Surrogate-model predictions

ML-estimated r2SCAN+rVV10 run on ScS(100) [Fm-3m] on TaC(100) [Fm-3m] finished: interfacial work of separation = 1.26 J m-2
ML-estimated r2SCAN+rVV10 run on TiRe(110) [Pm-3m] on CoSi2(110) [Fm-3m] finished: interfacial work of separation = 4.88 J m-2
ML-estimated r2SCAN+rVV10 run on Ir(111) [Fm-3m] on NbB(001) [Cmcm] finished: interfacial work of separation = 5.13 J m-2
ML-estimated r2SCAN+rVV10 run on YB2(11-20) [P6/mmm] on CaS(100) [Fm-3m] (remark: this method failed a lab check: work of separation) finished: interfacial work of separation = 0.8 J m-2
ML-estimated r2SCAN+rVV10 run on P63/mmc Zn(0001) on P4/mmm PdHg(101) finished: interfacial work of separation = 1.73 J m-2
ML-estimated r2SCAN+rVV10 run on AlF3(11-20) [R-3c] on CsCl(110) [Pm-3m] finished: interfacial work of separation = 0.31 J m-2
ML-estimated r2SCAN+rVV10 run on WC(11-20) [P-6m2] on LaPd3(111) [Pm-3m] finished: interfacial work of separation = 3.57 J m-2
ML-estimated r2SCAN+rVV10 run on Er(10-10) [P6_3/mmc] on Mo3B2(100) [P4/mbm] finished: interfacial work of separation = 4.02 J m-2
ML-estimated r2SCAN+rVV10 run on Cu(001)–Si-terminated caesium chloride-type RuSi(111) interface (remark: this method has passed no lab check, and failed one on pairs that react) finished: interfacial work of separation = 3.25 J m-2
ML-estimated r2SCAN+rVV10 run on Fm-3m Ir2P(110) on R-3c LaAlO3(11-20) (remark: this method failed a lab check: work of separation) finished: interfacial work of separation = 1.58 J m-2
ML-estimated r2SCAN+rVV10 run on TiSi2(001) [Fddd] on GaSe(0001) [P6_3/mmc] (remark: this method failed a lab check: work of separation) finished: interfacial work of separation = 0.45 J m-2
ML-estimated r2SCAN+rVV10 run on Pm-3m YZn(100) on Pnma Ca2SiO4(100) (remark: this method failed a lab check: work of separation) finished: interfacial work of separation = 1.04 J m-2
ML-estimated r2SCAN+rVV10 run on P4/nmm LaOCl(001) on I4/mmm Na2HgO2(001) finished: interfacial work of separation = 0.21 J m-2
ML-estimated r2SCAN+rVV10 run on HfW2(100) [Fd-3m] on PtSb(10-10) [P6_3/mmc] finished: interfacial work of separation = 3.58 J m-2
ML-estimated r2SCAN+rVV10 run on Cu(110) [Fm-3m] on TaMoN(001) [P4/nmm] finished: interfacial work of separation = 1.97 J m-2
ML-estimated r2SCAN+rVV10 run on Cmc21 MoP2(010) on Pm-3n Mo3Ge(100) finished: interfacial work of separation = 3.39 J m-2
ML-estimated r2SCAN+rVV10 run on LaCu2(0001) [P6/mmm] on LaZn5(0001) [P6/mmm] finished: interfacial work of separation = 2.82 J m-2
ML-estimated r2SCAN+rVV10 run on Ag(100) [Fm-3m] on NiSb(10-10) [P6_3/mmc] finished: interfacial work of separation = 1.4 J m-2
ML-estimated r2SCAN+rVV10 run on Ca3WO6(10-1) [P2_1/c] on BeTe(110) [F-43m] finished: interfacial work of separation = 1.59 J m-2
ML-estimated r2SCAN+rVV10 run on Ta2AlC(0001) [P6_3/mmc] on CuAlTe2(103) [I-42d] (remark: this method failed a lab check: work of separation) finished: interfacial work of separation = 2.69 J m-2
ML-estimated r2SCAN+rVV10 run on DyCl3(010) [Cmcm] on CuInSe2(110) [I-42d] finished: interfacial work of separation = 0.23 J m-2
ML-estimated r2SCAN+rVV10 run on Nb3Sn(111) [Pm-3n] on Ti2O(10-10) [P-3m1] finished: interfacial work of separation = 4.13 J m-2
ML-estimated r2SCAN+rVV10 run on P21/c MoO2(10-1) on Fm-3m Ir(111) finished: interfacial work of separation = 2.36 J m-2
ML-estimated r2SCAN+rVV10 run on Fddd TiGe2(111) on P63/mmc NiAs(10-10) finished: interfacial work of separation = 1.79 J m-2
ML-estimated r2SCAN+rVV10 run on Ni2Si(101) [Pnma] on NbIr(101) [P4/mmm] finished: interfacial work of separation = 4.11 J m-2
ML-estimated r2SCAN+rVV10 run on NbB2(10-11) [P6/mmm] on Li2ZrF6(10-10) [P-31m] (remark: this method failed a lab check: work of separation) finished: interfacial work of separation = 0.33 J m-2
ML-estimated r2SCAN+rVV10 run on P42/mnm TaO2(100) on Pm-3m TmIn3(110) finished: interfacial work of separation = 1.25 J m-2
ML-estimated r2SCAN+rVV10 run on P63mc MoN(11-20) on Fdd2 PtF4(100) (remark: this method failed a lab check: work of separation) finished: interfacial work of separation = 3.67 J m-2
ML-estimated r2SCAN+rVV10 run on Ba3SnO(110) [Pm-3m] on LaAlO3(10-14) [R-3c] (remark: this method failed a lab check: work of separation) finished: interfacial work of separation = 0.85 J m-2
ML-estimated r2SCAN+rVV10 run on Sn(100) [I4_1/amd] on Zn(0001) [P6_3/mmc] finished: interfacial work of separation = 0.94 J m-2
ML-estimated r2SCAN+rVV10 run on R-3m LiPb(11-20) on R-3c Cr2O3(0001) (remark: this method failed a lab check: work of separation) finished: interfacial work of separation = 2.11 J m-2
ML-estimated r2SCAN+rVV10 run on LaAlO3(11-20) [R-3c] on K2S(110) [Fm-3m] finished: interfacial work of separation = 0.76 J m-2